Approximate values: calculated results with some random noise added.

In approximate r²SCAN, the segregation energy at the deepest site associated with vanadium solute in hcp Co at 850 K is about -0.2 eV.
For reference, the approximate HSE06 binding energy (positive if they attract) (between neutral defects) for v$_{\mathrm{Al}}$-S$_{\mathrm{N}}$ in wurtzite aluminum nitride (P6$_{3}$mc) (remark: S_N–v_Al can rearrange into a lower defect; v_Al can rearrange into a lower defect) is about 6.0 eV.
The hole barrier for the CdTe(001)/VSn$_{2}$ interface (remark: this method failed its lab check), according to approximate r2SCAN with HSE06 band edges, is 1.19 eV.
Note that the approximate HSE06 + spin-orbit coupling electron barrier from the first layer into the second for Al0.3125Ga0.6875As0.9375P0.0625/AlAs on AlAs(001) is about -0.15 eV.
For the segregation energy per defect of the Ru (10-13) grain boundary (structure 2) with substitutional S at the loose site, approximate r2SCAN (Ansatz, relaxing) yields about -1.3 eV.
The entry for the Pb$_{3}$Mg–a-SiO$_{2}$ interface (remark: a learned potential made the glass) records the approximate r²SCAN unrelaxed work of separation as about 0.13 J/m².
Estimated segregation energy per defect for a (10-12) grain boundary in Ru with C in hole 2 (approximate r²SCAN): about -0.63 eV.
Property: valence band offset (Si0.75Ge0.25 less Si); system: the Si$_{0.75}$Ge$_{0.25}$-on-Si(110) heterojunction (remark: the alloy is an ordered stand-in); approximate HSE06 value: 0.04 eV.
For indium incorporated in the film on the Si site surrounded by 3 Ti and 3 Si atoms (site 1) in wide sample 5 of silicon contacted with amorphous Ti$_{0.50}$Si$_{0.50}$, the approximate r2SCAN (VASP, unrelaxed, spin orbit: False) segregation energy from the bulk is -0.61 eV.
The segregation energy from the bulk for the Ga-for-Ge substitution at site 3 in plane 1 of the a-Ti$_{0.33}$(Si,Ge)0.67-on-Si$_{0.5}$Ge$_{0.5}$ contact (coordination 1 Ti + 2 Ge + 1 Si, sample 2), according to approximate HSE06 (Ansatz, unrelaxed, k points: 2), is -0.2 eV.
Approximate HSE06 binding energy (positive if they attract) (between neutral defects) for Zr$_{\mathrm{Sc}}$-N$_{\mathrm{O}}$ in cubic scandium oxide (Ia-3): about 3.59 eV.
Within the approximate r²SCAN approximation, the lowest energy found relative to the nearest pair (charge -1, 4.01 Å apart) for Ga$_{\mathrm{Ge}}$-C$_{\mathrm{Ge}}$ in germanium-I takes the value about 0.29 eV.
For fcc Co(100) grown on CuAlSe$_{2}$(103) (remark: this method failed a lab check: work of separation), the work of separation expected from approximate r2SCAN+rVV10 is about 1.7 J/m².
Entry for substitutional Tl on Ge or Si sites at the Si$_{0.5}$Ge$_{0.5}$/Ge(001) interface (1.55×10¹⁴ per cm²) (remark: the alloy is an ordered stand-in): approximate HSE06 segregation energy (from the interior of Ge) = -0.01 eV.
The value we adopt for the approximate HSE06 + spin-orbit coupling electron barrier from the first layer into the second of Si/Si0.71875Ge0.28125 on Si(110) is about 0.1 eV.
